Output of a DFT surrogate (not calculations)

formula	space group	case	theory	defect formation energy [eV]
FeC₄	Pnnm	V_C (q = 0), under carbon-rich conditions	ML-r²SCAN	1.16
Fe₃Co₂Ge	C2/m	V_Fe (q = 0), under iron-rich conditions	ML-r²SCAN	1.24
Sr2YAlTe5	Cmc21	neutral Te vacancy, Te-rich	ML-r²SCAN	2.78
Ti₄SnC₂	R3̄m	V_Ti (q = 0), under titanium-rich conditions	ML-r²SCAN	3.33
Te₄Mo₃	R3̄c	V_Te (q = 0), under tellurium-rich conditions	ML-r2SCAN+rVV10	2.53
LiAlGe₇	P4̄3m	V_Ge (q = 0), under germanium-rich conditions	ML-r²SCAN	2.08
OCo2Ge2	Cmcm	neutral Ge vacancy, Ge-rich	ML-r²SCAN	1.29
SnWO₄ (stannous tungstate)	Cmmm	V_O (q = 0), under oxygen-rich conditions	ML-r²SCAN	4.48
Ti4VCN4	I4/mmm	neutral N vacancy, N-rich	ML-r²SCAN	2.28
Cu₂TiZn	Fm3̄m	V_Ti (q = 0), under titanium-rich conditions	ML-r²SCAN	1.81
ordered Ba₁.₅Ca₁.₅Sc₂Cu₂	C222	V_Cu (q = 0), under copper-rich conditions	ML-r²SCAN	0.67
BaDy₂GeW₃O₁₅	P4̄2₁m	V_W (q = 0), under tungsten-rich conditions	ML-r²SCAN	13.44
C₁₄H₈Co₂N₆O	C2/c	V_Co (q = 0), under cobalt-rich conditions	ML-r2SCAN+rVV10	3.60
GePdSi	Pnma	V_Si (q = 0), under silicon-rich conditions	ML-r²SCAN	0.37
Tl5Re2I4Br9	P1	neutral Tl vacancy, Tl-rich	ML-r2SCAN+rVV10	1.71
YInBi₂	P4/nmm	V_In (q = 0), under indium-rich conditions	ML-r²SCAN	0.29